Output of a DFT surrogate for materials that may not exist (not calculations):

Task: estimate the ML-r2SCAN+rVV10 result for NaCl(110) on Cu2HgSiTe4(001) (remark: this method failed a lab check).
Answer: work of separation 0.34 J m-2

Q: What does ML-r2SCAN+rVV10 give for Al(110) on CaMg2Sb2(0001) (remark: this method failed a lab check)?
A: The work of separation is 0.91 J m-2.

Q: What does ML-r2SCAN+rVV10 give for CaMg2Bi2(0001) on cubic GaN(110) (remark: this method failed a lab check)?
A: The work of separation is 1.32 J m-2.

Task: estimate the ML-r2SCAN+rVV10 result for Pt(111) on CoF2(101) (remark: this method failed a lab check).
Answer: work of separation 1.06 J m-2

Task: estimate the ML-r2SCAN+rVV10 result for P-3m1 HfS2(0001) on F-43m GaN(110) (remark: this method failed a lab check).
Answer: work of separation 0.38 J m-2

Task: estimate the ML-r2SCAN+rVV10 result for NdHg(100) on cubic La(100), coincidence cell 4 (remark: this method failed a lab check).
Answer: work of separation 1.81 J m-2

Task: estimate the ML-r2SCAN+rVV10 result for Ru(10-10) on CuAl2(110) (remark: this method failed a lab check).
Answer: work of separation 4.79 J m-2

Task: estimate the ML-r2SCAN+rVV10 result for YOF(0001) on Ta3N5(110) (remark: this method failed a lab check).
Answer: work of separation 0.87 J m-2

Task: estimate the ML-r2SCAN+rVV10 result for cubic GeTe(100) on ZrSiO4(100) (remark: this method failed a lab check).
Answer: work of separation 0.51 J m-2

Task: estimate the ML-r2SCAN+rVV10 result for Si3Ge(110) [diamond structure (100)] on hexagonal ZnS(10-10) (remark: this method failed a lab check).
Answer: work of separation 1.21 J m-2

Task: estimate the ML-r2SCAN+rVV10 result for HfGe2(010) on B6O(10-11) (remark: this method failed a lab check).
Answer: work of separation 3.28 J m-2

Q: What does ML-r2SCAN+rVV10 give for CsBr(110) on CaZn2P2(10-11) (remark: this method failed a lab check)?
A: The work of separation is 0.36 J m-2.

Task: estimate the ML-r2SCAN+rVV10 result for P63/mmc BN(0001) on Fm-3m CdO(100) (remark: this method failed a lab check).
Answer: work of separation 0.44 J m-2

Q: What does ML-r2SCAN+rVV10 give for Ir3Si4(100) on Sr2Sn(100) (remark: this method failed a lab check)?
A: The work of separation is 1.87 J m-2.

Task: estimate the ML-r2SCAN+rVV10 result for Pd4Se(001) on YbSi2(11-20), coincidence cell 3 (remark: this method failed a lab check).
Answer: work of separation 3.80 J m-2

Task: estimate the ML-r2SCAN+rVV10 result for NbIr3(110) on HoTl(111), coincidence cell 3 (remark: this method failed a lab check).
Answer: work of separation 4.34 J m-2

Q: What does ML-r2SCAN+rVV10 give for Mg(0001) on ErAs(100) (remark: this method failed a lab check)?
A: The work of separation is 0.94 J m-2.

Q: What does ML-r2SCAN+rVV10 give for Pb(110) on BaMg2P2(0001) (remark: this method failed a lab check)?
A: The work of separation is 0.69 J m-2.

Q: What does ML-r2SCAN+rVV10 give for SrPd2(100) on AuSn(10-11) (remark: this method failed a lab check)?
A: The work of separation is 2.37 J m-2.

Q: What does ML-r2SCAN+rVV10 give for monoclinic Ga2O3(100) on Mn3Ga(001) (remark: this method failed a lab check)?
A: The work of separation is 1.77 J m-2.

Q: What does ML-r2SCAN+rVV10 give for PaAs2(101) on TlSbTe2(0001) (remark: this method failed a lab check)?
A: The work of separation is 0.56 J m-2.

Task: estimate the ML-r2SCAN+rVV10 result for ZnSe2(100) on SrF2(111), coincidence cell 3 (remark: this method failed a lab check).
Answer: work of separation 0.33 J m-2

Task: estimate the ML-r2SCAN+rVV10 result for Cu2HgSiS4(110) on GaSb(110) (remark: this method failed a lab check).
Answer: work of separation 0.40 J m-2

Task: estimate the ML-r2SCAN+rVV10 result for ScPd3(111) on GaAs(110) (remark: this method failed a lab check).
Answer: work of separation 2.17 J m-2

Q: What does ML-r2SCAN+rVV10 give for Ni3Sn4(001) on K2NiF4-type Sr2MnO4(001) (remark: this method failed a lab check)?
A: The work of separation is 1.14 J m-2.

Task: estimate the ML-r2SCAN+rVV10 result for C2/m Sr2Ru3O10(100) on F-43m YPtSb(110), fit 2 (remark: this method failed a lab check).
Answer: work of separation 2.30 J m-2

Q: What does ML-r2SCAN+rVV10 give for WN(10-10) on Y2Si2O7(110) (remark: this method failed a lab check)?
A: The work of separation is 1.15 J m-2.

Q: What does ML-r2SCAN+rVV10 give for HfIr3(110) on SrMg2Bi2(0001) (remark: this method failed a lab check)?
A: The work of separation is 2.91 J m-2.

Q: What does ML-r2SCAN+rVV10 give for Pm-3m KZnF3(100) on Fm-3m PbS(110), fit 2 (remark: this method failed a lab check)?
A: The work of separation is 0.70 J m-2.

Q: What does ML-r2SCAN+rVV10 give for Co2MnSi(110) on Sc4C3(100) (remark: this method failed a lab check)?
A: The work of separation is 2.60 J m-2.

Q: What does ML-r2SCAN+rVV10 give for Pb(100) on BAsO4(100) (remark: this method failed a lab check)?
A: The work of separation is 0.36 J m-2.

Q: What does ML-r2SCAN+rVV10 give for R-3m Cs2O(0001) on R-3m GaGeTe(0001) (remark: this method failed a lab check)?
A: The work of separation is 0.31 J m-2.